Estimates from a network trained on simulations for materials that may not exist (not first-principles results):

* La2Pd2Al in C2/c, neutral La vacancy, La-rich: ML-r²SCAN E_f 2.5 eV
* C2 La1 Sc1 in No. 2, neutral Sc-site vacancy, Sc-rich chemical potentials: ML-r²SCAN E_f 3.1 eV
* YV6Si4C2 in Imm2, neutral Si vacancy, Si-rich: ML-r²SCAN E_f 2.9 eV
* C3 Cs1 N3 Ru1 in No. 225, neutral N-site vacancy, N-rich chemical potentials: ML-r²SCAN E_f 3.7 eV
* Cu8 Y3 in No. 229, neutral Y-site vacancy, Y-rich chemical potentials: ML-r²SCAN E_f 2.3 eV
* Ge4 Mo5 Ru4 in No. 87, neutral Ru-site vacancy, Ru-rich chemical potentials: ML-r²SCAN E_f 1.1 eV
* Ag1 Cr4 In1 Se8 in No. 6, neutral Se-site vacancy, Se-rich chemical potentials: ML-r²SCAN E_f 2.0 eV
* TiVGe in P4/nmm, neutral Ge vacancy, Ge-rich: ML-r²SCAN E_f 4.0 eV
* AgBiS2 in R-3, neutral S vacancy, S-rich: ML-r²SCAN E_f 1.6 eV
* CaV3ZnBiAsO13 in P1, neutral Ca vacancy, Ca-rich: ML-r²SCAN E_f 7.7 eV
* Mo3P2 in Pnma, neutral P vacancy, P-rich: ML-r²SCAN E_f 2.9 eV
* C2 Nd24 O36 Pb1 in No. 6, neutral O-site vacancy, O-rich chemical potentials: ML-HSE E_f 4.4 eV
* S4 Tl2 Zn3 in No. 21, neutral S-site vacancy, S-rich chemical potentials: ML-r²SCAN E_f 2.7 eV
* In2 Li1 N5 Si2 in No. 36, neutral N-site vacancy, N-rich chemical potentials: ML-r²SCAN E_f 2.8 eV
* Ge2 Zn1 Zr1 in No. 129, neutral Zn-site vacancy, Zn-rich chemical potentials: ML-r²SCAN E_f 0.6 eV
* Ag5 C2 in No. 15, neutral C-site vacancy, C-rich chemical potentials: ML-r²SCAN E_f 1.3 eV